# Machine-learning estimates for materials that may not exist

* CsBrO2 in Cmcm: ML-r²SCAN with spin–orbit coupling r2SCAN gap with the coupling 2.41 eV
* Ni2Pt3 in P4/m: ML-DFT-r2SCAN reflectance (650 nm) 72.7 %